Estimated by a model fitted to DFT

{"formula": "β-Co(100)/tetragonal TiAl(110) interface", "xc": "ML-r2SCAN+rVV10", "work of separation [J/m²]": 4.38}
{"formula": "I4/mcm Co2B(101) on I41/amd GdVO4(110)", "xc": "ML-r2SCAN+rVV10", "remark": "this method failed a lab check: work of separation", "work of separation [J/m²]": 1.25}
{"formula": "monoclinic Hf2Te(001)/orthorhombic Ni2Si(001) interface", "xc": "ML-r2SCAN+rVV10", "work of separation [J/m²]": 2.19}
{"formula": "hexagonal AuSn(10-11)/tetragonal WSi2(001) interface", "xc": "ML-r2SCAN+rVV10", "work of separation [J/m²]": 2.14}
{"formula": "W5Si3-type V5Si3(101)/FeB-type ZrGe(010) interface", "xc": "ML-r2SCAN+rVV10", "work of separation [J/m²]": 3.21}
{"formula": "NaCl-type ThP(100)/hexagonal WSe2(0001) interface", "xc": "ML-r2SCAN+rVV10", "remark": "this method failed a lab check: work of separation", "work of separation [J/m²]": 0.65}
{"formula": "tetragonal Ti5Se4(100)/face-centered cubic Pd(111) interface", "xc": "ML-r2SCAN+rVV10", "work of separation [J/m²]": 2.34}
{"formula": "cubic Fe(110)/tetragonal CoSn2(100) interface", "xc": "ML-r2SCAN+rVV10", "work of separation [J/m²]": 2.37}
{"formula": "full-Heusler Co2MnSn(100)/cubic BaF2(110) interface", "xc": "ML-r2SCAN+rVV10", "remark": "this method failed a lab check: work of separation", "work of separation [J/m²]": 0.68}
{"formula": "orthorhombic GdScO3(001)/cubic ZnAl2O4(110) interface", "xc": "ML-r2SCAN+rVV10", "work of separation [J/m²]": 3.04}
{"formula": "hexagonal Mg(0001)/cubic ZnSe(111)A interface", "xc": "ML-r2SCAN+rVV10", "remark": "this method failed a lab check: work of separation", "work of separation [J/m²]": 0.8}
{"formula": "Ag(111) bonded to Co-terminated FeSi-structured CoSi(111)", "xc": "ML-r2SCAN+rVV10", "remark": "this method has passed no lab check, and failed one on pairs that react", "work of separation [J/m²]": 2.14}
{"formula": "Re(0001) bonded to molybdenum disilicide-structured MoSi2(110)", "xc": "ML-r2SCAN+rVV10", "remark": "this method has passed no lab check, and failed one on pairs that react", "work of separation [J/m²]": 4.69}
{"formula": "cubic SrS(100)/orthorhombic SrHfO3(010) interface", "xc": "ML-r2SCAN+rVV10", "work of separation [J/m²]": 1.84}
{"formula": "Au(001) bonded to wurtzite-structured GaN(10−10)", "xc": "ML-r2SCAN+rVV10", "remark": "this method failed its lab check", "work of separation [J/m²]": 1.61}
{"formula": "P6222 NbGe2(10-10) on P-3m1 ZrTe2(0001)", "xc": "ML-r2SCAN+rVV10", "work of separation [J/m²]": 1.07}
{"formula": "Fm-3m ScAs(100) on C2/m CoGe(001)", "xc": "ML-r2SCAN+rVV10", "work of separation [J/m²]": 2.54}
{"formula": "full-Heusler Co2MnAl(111)/3C-Ag(111) interface", "xc": "ML-r2SCAN+rVV10", "work of separation [J/m²]": 2.87}
{"formula": "hexagonal TaS2(0001)/tetragonal FePt(001) interface", "xc": "ML-r2SCAN+rVV10", "work of separation [J/m²]": 2.34}
{"formula": "cubic Rb2O(110)/orthorhombic LaInO3(100) interface", "xc": "ML-r2SCAN+rVV10", "work of separation [J/m²]": 1.17}
{"formula": "cubic Ta3Al2C(110)/CrSi2-type TaGe2(10-10) interface", "xc": "ML-r2SCAN+rVV10", "work of separation [J/m²]": 3.71}
{"formula": "hexagonal Mg(0001)/cubic TaIr3(110) interface", "xc": "ML-r2SCAN+rVV10", "work of separation [J/m²]": 3.96}
{"formula": "tetragonal TiAl3(101)/cubic CoAl(110) interface", "xc": "ML-r2SCAN+rVV10", "work of separation [J/m²]": 3.63}
{"formula": "hexagonal NbN(10-11)/B32 LiGa(111) interface", "xc": "ML-r2SCAN+rVV10", "work of separation [J/m²]": 2.48}
{"formula": "β-BaCu4S3(010)/tetragonal ZnF2(101) interface", "xc": "ML-r2SCAN+rVV10", "work of separation [J/m²]": 0.61}
{"formula": "Hf(0001) bonded to MnP-structured NiSi(111)", "xc": "ML-r2SCAN+rVV10", "remark": "this method has passed no lab check, and failed one on pairs that react", "work of separation [J/m²]": 4.32}
{"formula": "orthorhombic Ti6Ge5(110)/antifluorite Be2C(111) interface", "xc": "ML-r2SCAN+rVV10", "remark": "this method failed a lab check: work of separation", "work of separation [J/m²]": 1.36}
{"formula": "cubic YB6(110)/tetragonal CuGaSe2(101) interface", "xc": "ML-r2SCAN+rVV10", "remark": "this method failed a lab check: work of separation", "work of separation [J/m²]": 1.51}
{"formula": "Fe(110) bonded to δ-MoN-structured MoN(0001)", "xc": "ML-r2SCAN+rVV10", "remark": "this method has passed no lab check, and failed one on pairs that react", "work of separation [J/m²]": 4.05}
{"formula": "orthorhombic NiGe(001)/rhombohedral CuGaO2(11-20) interface", "xc": "ML-r2SCAN+rVV10", "remark": "this method failed a lab check: work of separation", "work of separation [J/m²]": 1.38}
{"formula": "A15 Cr3Si(100)/trigonal Ni2In3(01-11) interface", "xc": "ML-r2SCAN+rVV10", "work of separation [J/m²]": 2.93}
{"formula": "Pnma TiSi(001) on P-6m2 GaSe(0001)", "xc": "ML-r2SCAN+rVV10", "remark": "this method failed a lab check: work of separation", "work of separation [J/m²]": 0.71}